These calculated values have been blurred a little, so none is exact

Q: What does approximate HSE06 give for C on the Si sublattice with Ge at a site normally held by Si as its nearest neighbour in beta-Si3N4?
A: The (-1/-2) level measured from the valence band maximum is 4.05 eV.

Task: estimate the approximate HSE06 result for the Al_Si-Al_Si complex in ZrSiO4 in I41/amd (remark: the host may rearrange around Al_Si–Al_Si(+1)).
Answer: ε(+1/0) − E_V 0.9 eV

Q: What does approximate HSE06 give for Au on Si's site in silicon (remark: at or just beyond a band edge in HSE06)?
A: The E(+2/+1) − E_VBM is 0.1 eV.

Task: estimate the approximate HSE06 result for Ti occupying one Ga site and Ge at a site normally held by Ga side by side in monoclinic Ga2O3.
Answer: neutral complex dissociation energy 0.42 eV

Q: What does approximate HSE06 give for F on O's site next to a vacancy of O in o-HfO2 in Pca21?
A: The +3/+2 level, VBM-referenced is 3.32 eV.

Q: What does approximate HSE06 give for a complex of magnesium substituting for scandium and silicon replacing a scandium atom in bixbyite Sc2O3?
A: The (+1/0) level measured from the valence band maximum is 1.25 eV.

Task: estimate the approximate HSE06 result for the 1NN complex of Ag occupying one Zn site with substitutional Sn on the Zn site in wurtzite ZnO.
Answer: neutral-state association energy 2.7 eV

Task: estimate the approximate HSE06 result for Ge_Ga–V_Ga pair with charge -2 in GaN (wurtzite).
Answer: migration barrier (within the (0 0 1) plane) 2.34 eV